{"formula": "Li24Ce3Ta2O23", "sg": "#166", "xc": "ML-DFT (r2SCAN)", "hole mass (in the ab plane) [m_e]": 4}
{"formula": "Fr2CsAl3F12", "sg": "#166", "xc": "ML-DFT (r2SCAN)", "hole mass (in the ab plane) [m_e]": 16}
{"formula": "Cs3Tl3MgBr8", "sg": "R-3m", "xc": "ML-r²SCAN+rVV10", "hole mass (in the ab plane) [m_e]": 2.5}
{"formula": "Cu3AgS2", "sg": "#166", "xc": "ML-DFT (r2SCAN)", "hole mass (in the ab plane) [m_e]": 0.9}
{"formula": "bismuthyl iodide (BiOI)", "sg": "#129", "xc": "ML-r²SCAN+rVV10", "hole mass (in the ab plane) [m_e]": 0.6}
{"formula": "CaSn2ScO6", "sg": "#146", "xc": "ML-DFT (r2SCAN)", "hole mass (in the ab plane) [m_e]": 4}
{"formula": "ordered KNa0.5Li1.5VSe4", "sg": "#121", "xc": "ML-r²SCAN+rVV10", "hole mass (in the ab plane) [m_e]": 1.3}
{"formula": "ytterbium orthotantalate (YbTaO4)", "sg": "#141", "xc": "ML-r²SCAN+U", "hole mass (in the ab plane) [m_e]": 7}
{"formula": "SrCa2La6Ti3O18", "sg": "P3", "xc": "ML-DFT (r2SCAN)", "hole mass (in the ab plane) [m_e]": 6}
{"formula": "RbLa2Ti2AsO10", "sg": "P4mm", "xc": "ML-DFT (r2SCAN)", "hole mass (in the ab plane) [m_e]": 2.1}
{"formula": "CaLiInF6", "sg": "#163", "xc": "ML-DFT (r2SCAN)", "hole mass (in the ab plane) [m_e]": 24}
{"formula": "Y2Mg2Te5", "sg": "P4/mmm", "xc": "ML-r²SCAN+U", "hole mass (in the ab plane) [m_e]": 0.4}
{"formula": "Cs9LiZn3Cl16", "sg": "#140", "xc": "ML-r²SCAN+rVV10", "hole mass (in the ab plane) [m_e]": 7}
{"formula": "HZr2(AsO4)3", "sg": "#167", "xc": "ML-DFT (r2SCAN)", "hole mass (in the ab plane) [m_e]": 3.1}
{"formula": "K2TlAuO4", "sg": "#82", "xc": "ML-DFT (r2SCAN)", "hole mass (in the ab plane) [m_e]": 4}
{"formula": "Na8La6NpUS16", "sg": "#166", "xc": "ML-DFT (r2SCAN)", "hole mass (in the ab plane) [m_e]": 16}
{"formula": "Li6CrGaF12", "sg": "R-3c", "xc": "ML-r²SCAN+U", "hole mass (in the ab plane) [m_e]": 27}
{"formula": "TlK2TcO4", "sg": "I-42m", "xc": "ML-DFT (r2SCAN)", "hole mass (in the ab plane) [m_e]": 8}
{"formula": "Na2AgAsO4", "sg": "I-42m", "xc": "ML-DFT (r2SCAN)", "hole mass (in the ab plane) [m_e]": 2.5}
{"formula": "MgCoF4", "sg": "#109", "xc": "ML-r²SCAN+U", "hole mass (in the ab plane) [m_e]": 18}
{"formula": "HfTl2TcF11", "sg": "#166", "xc": "ML-DFT (r2SCAN)", "hole mass (in the ab plane) [m_e]": 13}
{"formula": "LiCe(SO4)2", "sg": "#118", "xc": "ML-DFT (r2SCAN)", "hole mass (in the ab plane) [m_e]": 48}
{"formula": "Sm2Ba2GeO7", "sg": "P-421m", "xc": "ML-DFT (r2SCAN)", "hole mass (in the ab plane) [m_e]": 5}
{"formula": "CdI2", "sg": "P63mc", "xc": "ML-r²SCAN+rVV10", "hole mass (in the ab plane) [m_e]": 1.3}